Estimated by a model fitted to DFT

With estimated r²SCAN+rVV10, we obtain for the ZrTe2(0001)/Ag2ZnSiO4(010) interface (remark: this method failed a lab check: work of separation) an interfacial work of separation of 0.5 J/m².

With estimated r²SCAN+rVV10, we obtain for the NiSi2(110)/AgCuS(110) interface (remark: this method failed a lab check: work of separation) an interfacial work of separation of 1.5 J/m².

With estimated r²SCAN+rVV10, we obtain for the SnO2(110)/SnSe2(0001) interface an interfacial work of separation of 0.3 J/m².

With estimated r²SCAN+rVV10, we obtain for the Lu(0001)/AlB2(10-11) interface an interfacial work of separation of 3.3 J/m².

Calculations on the TiIr3(110)/TiN(100) interface with estimated r²SCAN+rVV10 yield an interfacial work of separation of 3 J/m².

With estimated r²SCAN+rVV10, we obtain for the Bi3Se4(0001)/GeS(100) interface (remark: this method failed a lab check: work of separation) an interfacial work of separation of 0.3 J/m².

With estimated r²SCAN+rVV10, we obtain for the Bi(0001)/Al2O3(01−12) (corundum structure) interface (remark: this method failed a lab check: a work of adhesion's change between two substrates) an interfacial work of separation of 0.4 J/m².

Calculations on the ZrC(100)/CaWO4(001) interface with estimated r²SCAN+rVV10 (remark: this method failed a lab check: work of separation) yield an interfacial work of separation of 0.7 J/m².

Calculations on P42/mnm IrO2(100) on P-421m BaS3(100) with estimated r²SCAN+rVV10 (remark: this method failed a lab check: work of separation) yield an interfacial work of separation of 1.6 J/m².

With estimated r²SCAN+rVV10, we obtain for P21/m ZrSe3(001) on F-43m AlSb(110) an interfacial work of separation of 0.3 J/m².

With estimated r²SCAN+rVV10, we obtain for Fm-3m Ir(100) on Pnma ZrGe(110) an interfacial work of separation of 4.7 J/m².

With estimated r²SCAN+rVV10, we obtain for P63mc CdSe(11-20) on Pca21 ZrO2(110) an interfacial work of separation of 0.7 J/m².

With estimated r²SCAN+rVV10, we obtain for the bcc W(110)/Ga2AsP(100) [zincblende (110)] interface (remark: this method failed a lab check: work of separation) an interfacial work of separation of 3 J/m².

With estimated r²SCAN+rVV10, we obtain for the Ta2B(211)/MoP2(021) interface an interfacial work of separation of 3.7 J/m².

Calculations on the Cu(111)/Ba2ZrO4(001) interface with estimated r²SCAN+rVV10 (remark: this method failed a lab check: work of separation) yield an interfacial work of separation of 0.9 J/m².

With estimated r²SCAN+rVV10, we obtain for the LaCd(111)/ZrNi3(0001) interface an interfacial work of separation of 3.3 J/m².

Calculations on the TbAs(100)/As2Se3(010) interface with estimated r²SCAN+rVV10 (remark: this method failed a lab check: work of separation) yield an interfacial work of separation of 0.5 J/m².

Calculations on F-43m AlAs(110) on F-43m TiNiSn(110) with estimated r²SCAN+rVV10 yield an interfacial work of separation of 2.5 J/m².

Calculations on the cubic HfO2(110)/InP(110) interface with estimated r²SCAN+rVV10 yield an interfacial work of separation of 0.8 J/m².

With estimated r²SCAN+rVV10, we obtain for the Al(111)/InN(0001)A interface (remark: this method failed a lab check: work of separation) an interfacial work of separation of 2.6 J/m².

With estimated r²SCAN+rVV10, we obtain for the Nb5B6(010)/Li3N(10-10) interface (remark: this method failed a lab check: work of separation) an interfacial work of separation of 2.4 J/m².

With estimated r²SCAN+rVV10, we obtain for the Pt(001)/HfO2(001) (baddeleyite structure) interface (remark: this method failed a lab check: a work of adhesion's change between two substrates) an interfacial work of separation of 1.5 J/m².

With estimated r²SCAN+rVV10, we obtain for I4/mcm CuAl2(110) on Pm-3m Pd3Sn(111) an interfacial work of separation of 3.1 J/m².

With estimated r²SCAN+rVV10, we obtain for the CaAg(001)/La2O2S(0001) interface (remark: this method failed a lab check: work of separation) an interfacial work of separation of 0.9 J/m².